Machine-learning estimates for known or invented materials (not simulated directly):

SnNi₂O₄(110) surface (I4̄) was studied in ML-DFT (r2SCAN), where its γ_surf equals 1.15 J m⁻².
MgB₂C(132) surface (Cmcm) was studied in ML-r2SCAN+rVV10, where its γ_surf equals 1.84 J m⁻².
Within ML-DFT (r2SCAN), the (01-12) surface of TiV2O3 (P-3m1) is found to have a γ_surf of 1.25 J m⁻².
LiNdS₂(0001) surface (R3̄m) was studied in ML-r2SCAN+rVV10, where its γ_surf equals 0.45 J m⁻².